Sr5Zn18Si13 in P-62m
functional: ML-DFT (r2SCAN)
maximum ρλ over the transport axes: 207 ×10⁻¹⁶ Ω m²

Lu$_{8}$C$_{3}$O in Fddd, No. 70
functional: ML-DFT (r2SCAN)
maximum ρλ over the transport axes: 61 ×10⁻¹⁶ Ω m²

La$_{4}$PtSn$_{3}$ in P4/mmm, No. 123
functional: ML-DFT (r2SCAN)
maximum ρλ over the transport axes: 46 ×10⁻¹⁶ Ω m²

Cr$_{2}$AlSi$_{3}$ in P4mm, No. 99
functional: ML-DFT (r2SCAN)
maximum ρλ over the transport axes: 50 ×10⁻¹⁶ Ω m²

Ba$_{12}$LaGa$_{2}$Tc$_{3}$ in P3m1, No. 156
functional: ML-DFT (r2SCAN)
maximum ρλ over the transport axes: 101 ×10⁻¹⁶ Ω m²

Y3Mg9Mn2In3Cu in P-62m
functional: ML-DFT (r2SCAN)
maximum ρλ over the transport axes: 43 ×10⁻¹⁶ Ω m²

SrNbO$_{3}$ in R3c, No. 161
functional: ML-DFT (r2SCAN)
maximum ρλ over the transport axes: 15 ×10⁻¹⁶ Ω m²

UPd9Sb2 in P4/mmm
functional: ML-DFT (r2SCAN)
maximum ρλ over the transport axes: 39 ×10⁻¹⁶ Ω m²